According to ML-r2SCAN, Ca3Pd4Ga4 [I-43m] has a formation energy with spin-orbit coupling of -0.73 eV/atom.